Rough figures, taken from calculations and perturbed at random

Q: What does approximate HSE06 give for Zr occupying one Hf site and one Sr atom in place of a host Hf atom on neighbouring sites in polar orthorhombic HfO2?
A: The E_C − ε(0/-2) is 4.8 eV.

Task: estimate the approximate HSE06 result for the Li_Al-Sc_Al complex in wurtzite AlN.
Answer: binding energy for all-neutral constituents 0.16 eV

Task: estimate the approximate HSE06 result for a complex of interstitial O and Ge at a site normally held by Al at nearest-neighbour separation in α-Al2O3.
Answer: transition level above valence band (-1/-3) 5.52 eV

Q: What does approximate HSE06 give for a nearest-neighbor pair of a H atom at an interstitial site and a vacant O site in zircon-type ZrSiO4 (remark: the atom fills the vacancy)?
A: The CBM-referenced depth of ε(+1/-1) is 1.27 eV.

Task: estimate the approximate HSE06 result for F on O's site next to P on Si's site in α-quartz SiO2 (remark: F_O–P_Si(+2) may not be converged).
Answer: +2/0 thermodynamic level below the CBM 4.73 eV

Task: estimate the approximate HSE06 result for As on N's site next to Ca on Ga's site in wurtzite GaN in P63mc (remark: As_N–Ca_Ga can rearrange into a lower defect).
Answer: transition level above valence band (+2/+1) 0.2 eV

Task: estimate the approximate HSE06 result for a Mg atom occupying a Ga site beside Mg at a Ga site in monoclinic Ga2O3.
Answer: binding energy of the -1 complex -0.1 eV

Task: estimate the approximate HSE06 result for Mg substituting for B immediately neighbouring the N vacancy in cubic BN.
Answer: transition level above valence band (-1/-2) 5.47 eV

Task: estimate the approximate HSE06 result for a pair made of a Mg atom occupying a Si lattice site and a vanadium atom occupying a Si lattice site in 4H-CSi.
Answer: (+/0) CTL above the VBM 0.62 eV